Machine-learning estimates, not calculations

{"formula": "monoclinic HfO2", "case": "interstitial Co beside K replacing a Hf atom", "xc": "ML-estimated HSE06", "binding energy (positive if they attract) (K_Hf(-2) + Co_i(+2) → K_Hf–Co_i(0)) [eV]": 2.3}
{"formula": "zinc-blende AlAs", "case": "nearest-neighbour configuration of a single F atom replacing As and C at a site normally held by Al", "xc": "ML-estimated HSE06", "binding energy of the +1 complex [eV]": 1.33}
{"formula": "silicon", "case": "Ni at an interstitial site and an interstitial Cr atom side by side", "xc": "ML-HSE06", "binding energy with pair and constituents neutral [eV]": 0.3}
{"formula": "zinc-blende GaSb", "sg": "F-43m", "case": "single C atom replacing Sb as a nearest neighbour of the Be_Ga substitutional defect", "xc": "ML-HSE06", "binding energy (positive if they attract) (Be_Ga(-1) + C_Sb(-1) → Be_Ga–C_Sb(-2)) [eV]": -0.45}
{"formula": "4H-SiC", "case": "nearest-neighbor pair of substitutional Ti on the Si sublattice and substitutional Sn on the Si sublattice", "xc": "surrogate HSE06", "complex binding energy, Sn_Si(0) + Ti_Si(-1) → Sn_Si–Ti_Si(-1) [eV]": -0.01}
{"formula": "fluorite CeO2", "case": "Sn on Ce's site next to interstitial Be", "xc": "surrogate HSE06", "defect-pair binding energy for Sn_Ce(0) + Be_i(0) → Sn_Ce–Be_i(0) [eV]": 0.94}
{"formula": "α-quartz SiO2", "case": "substitutional Nb on the Si site with N at a site normally held by O as its nearest neighbour", "xc": "ML-HSE06", "binding energy (positive if they attract) (between neutral defects) [eV]": 3.11}
{"formula": "rutile TiO2", "case": "Be on Ti's site next to interstitial F", "xc": "ML-estimated HSE06", "binding energy of the complex formed via Be_Ti(-2) + F_i(-1) → Be_Ti–F_i(-3) [eV]": 0.16}
{"formula": "cubic Y2O3", "sg": "Ia-3", "case": "chlorine at an oxygen site next to hafnium in place of one yttrium atom", "xc": "ML-estimated HSE06", "energy released by the reaction Cl_O(0) + Hf_Y(+1) → Cl_O–Hf_Y(+1) [eV]": 0.41}
{"formula": "β-Si3N4", "case": "Fe_Si-Fe_Si complex", "xc": "ML-predicted HSE06", "neutral binding energy [eV]": 0.51}
{"formula": "HfZrO4", "sg": "Pc", "case": "phosphorus atom occupying a hafnium site paired with yttrium replacing a zirconium atom, an ordered alloy", "xc": "surrogate HSE06", "binding energy with the Fermi level at the host's own trapped hole's level [eV]": 0.48}
{"formula": "zinc-blende GaAs", "case": "Li at an interstitial site with Ti occupying one Ga site as its nearest neighbour", "xc": "ML-predicted HSE06", "charge-conserving binding energy for Ti_Ga(0) + Li_i(+1) → Ti_Ga–Li_i(+1) [eV]": 0.05}
{"formula": "wurtzite GaN", "case": "Ca_Ga substitution next to I substituting for N", "xc": "surrogate HSE06", "equilibrium binding energy at the conduction band's bottom [eV]": 0.73}
{"formula": "romarchite (SnO)", "case": "vanadium at an interstitial site complexed with Y incorporated on the Sn sublattice", "xc": "ML-estimated DFT-HSE06", "E_bind for neutral pair from neutral constituents (energy released on pairing) [eV]": 0.05}
{"formula": "hafnon (HfSiO4)", "case": "nearest-neighbor pair of a W atom occupying a Hf site and a P atom occupying a Si site", "xc": "ML-HSE06", "stabilization energy of the pair in P_Si(+1) + W_Hf(+2) → P_Si–W_Hf(+3) [eV]": -0.61}
{"formula": "monoclinic ZrO2", "sg": "P21/c", "case": "nearest-neighbour pair of one Ta atom in place of a host Zr atom and interstitial K", "xc": "ML-predicted HSE06", "binding energy in the neutral charge state [eV]": 0.33}
{"formula": "zinc-blende InP", "case": "Ga_P-Li_In complex", "xc": "estimated HSE06", "binding energy (positive if they attract) (between neutral defects) [eV]": 2.22}
{"formula": "ZrSiO4", "sg": "I41/amd", "case": "nitrogen atom at an interstitial site paired with interstitial oxygen", "xc": "surrogate HSE06", "complex binding energy, N_i(-2) + O_i(-2) → N_i–O_i(-4) [eV]": -1}
{"formula": "2H-MoS2", "sg": "P63/mmc", "case": "Be on Mo's site next to Ta on Mo's site", "xc": "surrogate HSE06", "binding energy in the neutral charge state [eV]": 0.46}
{"formula": "rutile SnO2", "sg": "P42/mnm", "case": "substitutional Al on the Sn sublattice next to Sr substituting for Sn", "xc": "ML-HSE06", "binding energy of the -1 complex [eV]": 1.04}
{"formula": "bixbyite In2O3", "case": "B on In's site next to Ga on In's site", "xc": "surrogate HSE06", "binding energy associated with B_In(0) + Ga_In(0) → B_In–Ga_In(0) [eV]": 0.03}
{"formula": "rock-salt MgO", "case": "single Sc atom replacing Mg and the Se-on-O substitution side by side", "xc": "surrogate HSE06", "fixed-charge binding energy (q = +2) [eV]": -0.45}
{"formula": "α-Al2O3", "case": "strontium in place of one aluminum atom next to strontium replacing an aluminum atom", "xc": "estimated HSE06", "binding energy of the neutral pair [eV]": 1.01}
{"formula": "zinc-blende SiGe", "sg": "F-43m", "case": "nearest-neighbor pair of a Sc_Ge substitution and As replacing a Si atom, an ordered alloy", "xc": "ML-HSE06", "charge-neutral pair binding energy [eV]": 1.9}